Surrogate-model predictions for known or invented materials.

ML-HSE06 gives the copper gallium oxide CuGa5O8 in F-43m, #216 a predicted E_g of 0.56 eV.
ML-HSE06 predicts that the silver neptunium tin selenide Ag3NpSn2Se6 in C2/m, #12 has a predicted E_g of 0.00 eV.